Machine-learning estimates, not calculations

Q: What does ML-predicted HSE06 give for the Na–Ga complex (Na$_\text{Zr}$–Ga$_\text{Zr}$) in monoclinic ZrO$_{2}$?
A: The pairing energy (neutral pair from neutral constituents, positive = bound) is 1.78 eV.

Task: estimate the surrogate HSE06 result for the Nb–As complex (Nb$_\text{Ga}$–As$_\text{Ga}$) in beta-Ga$_{2}$O$_{3}$.
Answer: pairing energy ((As$_\text{Ga}$–Nb$_\text{Ga}$) (q = +2) formed from As$_\text{Ga}$ (q = +1) + Nb$_\text{Ga}$ (q = +1), positive = bound) 0.27 eV

Task: estimate the estimated HSE06 result for the Mn–Ga complex (Mn$_\text{In}$–Ga$_\text{In}$) in cubic In$_{2}$O$_{3}$.
Answer: pairing energy (neutral pair from neutral constituents, positive = bound) 0.01 eV

Task: estimate the surrogate HSE06 result for a complex of vanadium at an interstitial site and an O-on-Si antisite defect in alpha-quartz SiO$_{2}$.
Answer: pairing energy ((O$_\text{Si}$–vanadium$_\text{i}$) (q = 0) formed from O$_\text{Si}$ (q = -1) + vanadium$_\text{i}$ (q = +1), positive = bound) 5.33 eV

Q: What does ML-estimated HSE06 give for the Al–Al complex (Al$_\text{Zn}$–Al$_\text{In}$) in InGaZnO$_{4}$ [P2/m] (an ordered alloy)?
A: The pairing energy (Fermi energy at mid-gap, positive = bound) is -0.01 eV.

Task: estimate the ML-predicted HSE06 result for Mn on Al's site next to interstitial Cl in wurtzite AlN [P63mc].
Answer: pairing energy (Fermi energy at the valence band edge, positive = bound) -0.61 eV

Q: What does ML-predicted HSE06 give for the Co–Ta complex (Co$_\text{i}$–Ta$_\text{Ga}$) in ZB GaAs?
A: The pairing energy ((Ta$_\text{Ga}$–Co$_\text{i}$) (q = +2) formed from Ta$_\text{Ga}$ (q = +1) + Co$_\text{i}$ (q = +1), positive = bound) is -0.17 eV.

Q: What does ML-estimated HSE06 give for the Ca–B complex (Ca$_\text{C}$–B$_\text{C}$) in 3C-SiC?
A: The pairing energy ((B$_\text{C}$–Ca$_\text{C}$) (q = -1) formed from B$_\text{C}$ (q = -1) + Ca$_\text{C}$ (q = 0), positive = bound) is 0.81 eV.

Task: estimate the surrogate HSE06 result for the Ti–Fe complex (Ti$_\text{Al}$–Fe$_\text{Al}$) in corundum (Al$_{2}$O$_{3}$).
Answer: pairing energy ((Fe$_\text{Al}$–Ti$_\text{Al}$) (q = 0) formed from Fe$_\text{Al}$ (q = 0) + Ti$_\text{Al}$ (q = 0), positive = bound) 0.62 eV

Q: What does ML-predicted HSE06 give for the Te–N complex (Te$_\text{C}$–N$_\text{C}$) in C [Fd-3m]?
A: The pairing energy ((N$_\text{C}$–Te$_\text{C}$) (q = +2) formed from N$_\text{C}$ (q = +1) + Te$_\text{C}$ (q = +1), positive = bound) is 0.83 eV.

Q: What does estimated HSE06 give for Be on Hf's site next to interstitial Li in monoclinic HfO2 [P21/c]?
A: The pairing energy ((Be$_\text{Hf}$–Li$_\text{i}$) (q = -1) formed from Be$_\text{Hf}$ (q = -2) + Li$_\text{i}$ (q = +1), positive = bound) is 1.81 eV.

Task: estimate the surrogate HSE06 result for the N–C complex (N$_\text{i}$–C$_\text{i}$) in alpha-GaN.
Answer: pairing energy (Fermi energy at mid-gap, positive = bound) 2.49 eV